ML-r²SCAN gives Ga0.53Si0.32W0.15O1.89 glass (remark: a learned potential made the glass) an ε(0) of 7.28.
an ML model of a dielectric-dependent hybrid with spin–orbit coupling gives a LaAl0.5Sc0.5O3/yttrium scandate heterostructure, pseudomorphic on BaSn0.25Ti0.75O3(001) (remark: this method failed a lab check) a valence band lineup (LaAl0.5Sc0.5O3 measured from YScO3) of -0.06 eV.
ML-HSE06 predicts that magnesium chromium sulfide (Mg5CrS6) in C2/m has a predicted band gap of 2.10 eV.
ML-r²SCAN on a learned potential's paths predicts that Ca vacancy diffusion in Ca2SiO4 in Pnma (ion charge: 2, path: the easiest) has a migration energy of 0.96 eV.